At the ML-r²SCAN level, Ba11Ca2Hf2O19 (P-1) shows a clamped-ion dielectric permittivity ε(∞) of 4.06.

According to ML-HSE06, orthorhombic Be1 Cu3 Nb1 Ni2 O9 (Cmmm, No. 65) has a clamped-ion dielectric permittivity ε(∞) of 6.13.

At the ML-r²SCAN level, triclinic Cu3 Ge2 Pt3 Rh3 S16 (P-1, No. 2) shows a clamped-ion dielectric permittivity ε(∞) of 14.2.

According to ML-r²SCAN, rhombohedral Al1 C1 K1 S6 Si3 (R3m, No. 160) has an electronic contribution to the dielectric constant from r2SCAN of 5.09.

At the ML-HSE06 level, rhombohedral B1 Se2 Tl1 (R-3m, No. 166) shows a clamped-ion dielectric permittivity ε(∞) of 7.46.

At the ML-r²SCAN level, triclinic H1 K4 O8 Rh1 Zr2 (P-1, No. 2) shows a clamped-ion dielectric permittivity ε(∞) of 3.94.

At the ML-PBEsol+U level, monoclinic Ag3 Na1 O6 Ru2 (C2/m, No. 12) shows a clamped-ion dielectric permittivity ε(∞) of 10.5.

At the ML-r²SCAN level, triclinic Bi1 Cs1 O5 S1 (P-1, No. 2) shows a clamped-ion dielectric permittivity ε(∞) of 2.97.

At the ML-r2SCANh level, trigonal La1 O6 Sb1 Ti1 (P312, No. 149) shows a clamped-ion dielectric permittivity ε(∞) of 4.00.

At the ML-r²SCAN level, Hg5Be12GeSe6S12 (Pnc2) shows an electronic contribution to the dielectric constant from r2SCAN of 6.59.

According to ML-r²SCAN, tetragonal Hf1 O16 Sn3 Th1 Ti3 (I41/a, No. 88) has a clamped-ion dielectric permittivity ε(∞) of 5.03.

According to ML-HSE06, triclinic Cs2 H6 Ir1 O9 Te1 (P1, No. 1) has a clamped-ion dielectric permittivity ε(∞) of 2.91.